| crystal | space group | method | result |
|---|---|---|---|
| tetragonal BaSrTi2O6(100) [perovskite (110)] on rock-salt LiH(100) | - | ML-r2SCAN+rVV10 with HSE06 band edges | barrier height for holes going from BaSrTi2O6 to LiH -1.8 eV |
| Zr2TaIn | P4/mmm | ML-r²SCAN | heat of formation -0.2 eV per atom |
| C10H18CuN4O14P4 | P-1 | ML-r2SCAN+rVV10 | effective mass of electrons 26 m₀ |
| Ru(0001) on top of K-terminated cubic perovskite-type KMgF3(001) | - | ML-r2SCAN+rVV10 with HSE06 band edges | n-type barrier height 5.8 eV |